Learned estimates of DFT results for possibly hypothetical materials (not simulated directly):

We ran ML-r2SCAN+rVV10 and r2SCAN on WAgLiS₄ (#31) and found that its hole-polaron binding energy Eb is 32 meV.
When ordered Mg₀.₈Zn₀.₂Te (#156) is calculated with ML-r2SCAN and r2SCAN+rVV10, the below-bandgap Fresnel reflectance is 0.160.